compound; space group; system; method; energy to exchange two nearby atoms [eV]
lead(II) tungstate (PbWO4); No. 2; Pb and W on each other's sites, charge: 0; ML-DFT (r2SCAN); 3.4
SrAcSc2HS5; C2; Sr and Sc on each other's sites, charge: 0; ML-r²SCAN+rVV10; 1.7
ScPt2Ti; Fm-3m; Ti and Sc on each other's sites, charge: 0; ML-DFT (r2SCAN); -0.1
chalcopyrite magnesium germanium diphosphide; -; Mg and Ge on each other's sites, charge: 0; ML-DFT (r2SCAN); 1.6